Rough figures, taken from calculations and perturbed at random.

For Hf on Al's site next to interstitial O in alpha-Al2O3 (R-3c), the approximate HSE06 hybrid DFT binding energy of the complex (positive if bound) for EF at midgap is 2.08 eV.
Approximate HSE06 hybrid DFT puts the binding energy of the complex (positive if bound) for EF at midgap for Mg on Zr's site next to N on O's site in monoclinic ZrO2 (P21/c) at about -0.32 eV.
System: a Sb atom occupying a Sn lattice site neighboring a Sn monovacancy in rutile SnO2 (P42/mnm) (remark: Sb_Sn–v_Sn can rearrange into a lower defect; v_Sn(-4) may not be converged; v_Sn can rearrange into a lower defect); functional: approximate PBE0; binding energy of the complex (positive if bound) for (Sb_Sn–V_Sn)^{-3} formed from Sb_Sn^{+1} + V_Sn^{-4}: 2.16 eV.
System: a F atom occupying an O lattice site neighboring an O monovacancy in rhombohedral LaAlO3; functional: approximate r2SCAN meta-GGA; binding energy of the complex (positive if bound) for (F_O–V_O)^{+3} formed from F_O^{+1} + V_O^{+2}: about -0.42 eV.
We report the approximate r2SCAN meta-GGA binding energy of the complex (positive if bound) for (Cd_Ga–Mg_Ga)^{-2} formed from Cd_Ga^{-1} + Mg_Ga^{-1} for Cd on Ga's site next to Mg on Ga's site in wurtzite GaN (P63mc) as -0.04 eV.
In the approximate r2SCAN meta-GGA description of an As-on-Ga antisite neighboring a Cu atom occupying a Ga lattice site in zinc-blende GaAs (F-43m), the binding energy of the complex (positive if bound) for (As_Ga–Cu_Ga)^{+1} formed from As_Ga^{+2} + Cu_Ga^{-1} is about 0.52 eV.
If approximate HSE06 hybrid DFT is used for a substitutional Mg dopant neighboring a substitutional Sn dopant in diamond (C), the resulting binding energy of the complex (positive if bound) for (Mg_C–Sn_C)^{+2} formed from Mg_C^{+1} + Sn_C^{0} + h⁺ is 4.76 eV.
In this work, the binding energy of the complex (positive if bound) for (Hf_Si–Sn_Si)^{0} formed from Hf_Si^{0} + Sn_Si^{0} for a Hf atom occupying a Si lattice site neighboring a Sn atom occupying a Si lattice site in α-quartz SiO2 (P3221) at the approximate r2SCAN meta-GGA level is -0.5 eV.
If you need the binding energy of the complex (positive if bound) for (C_O–W_In)^{+3} formed from C_O^{+2} + W_In^{+3} + 2 e⁻ for C on O's site next to W on In's site in bixbyite In2O3 (Ia-3) (remark: a level of C_O–W_In may be missing), approximate HSE06 hybrid DFT gives about 1.49 eV.
The approximate HSE06 hybrid DFT result for the binding energy of the complex (positive if bound) for (C_N–Hf_Al)^{-1} formed from C_N^{-1} + Hf_Al^{0} of a C atom occupying a N lattice site neighboring a Hf atom occupying an Al lattice site in 2H-AlN is about 0.64 eV.
The table lists the approximate HSE06 hybrid DFT binding energy of the complex (positive if bound) for (Cu_Zn–S_O)^{+1} formed from Cu_Zn^{+1} + S_O^{0} for a Cu atom occupying a Zn lattice site neighboring a S atom occupying an O lattice site in zincite (ZnO) (remark: Cu_Zn–S_O can rearrange into a lower defect) as 0.6 eV.
